Estimated by a model fitted to DFT

## germanium, Sr interstitial, q = +2
ML-r2SCAN results
rate-limiting migration barrier: 1.44 eV

## YOF (R-3m), diffusing Ru interstitials with charge +2, rhombohedral
surrogate r2SCAN results
diffusion barrier: 2.46 eV

## ZrO2 (P42/nmc), Ge_int, q = +2, tetragonal
ML-predicted r2SCAN results
migration enthalpy: 1.82 eV

## GeO2 (P42/mnm), -1 state of diffusing I interstitials, rutile
ML-HSE06 results
migration enthalpy: 0.7 eV

## C, Ba_C + V_C complex with charge +2, diamond-cubic
ML-predicted HSE06 results
migration enthalpy: 9.07 eV

## rutile TiO2, +2 state of O-site Se with an adjacent O vacancy
ML-predicted HSE06 results
migration energy: 1.84 eV

## GaN (P63mc), Au on interstitial sites [-1], wurtzite
ML-HSE06 results
hopping barrier for long-range diffusion: 0.91 eV

## YF3 (Pnma), Ge migration by the interstitial mechanism, orthorhombic, charge -2
ML-predicted HSE06 results
migration enthalpy: 0.93 eV

## LaAlO3 (R-3c), interstitial Co atom with charge 0, rhombohedral
estimated HSE06 results
migration barrier: 1.35 eV

## LiTaO3 (R3c), Hf atom at an interstitial site carrying total charge +4, rhombohedral
ML-predicted r2SCAN results
migration barrier: 3.33 eV

## InP (F-43m), Cl substituting P and migrating via a P vacancy with charge +1, zinc-blende
ML-estimated HSE06 results
migration barrier: 2.25 eV

## GaAs (F-43m), Al migration by the interstitial mechanism, zinc-blende, charge -1
ML-predicted r2SCAN results
long-range migration barrier: 1.16 eV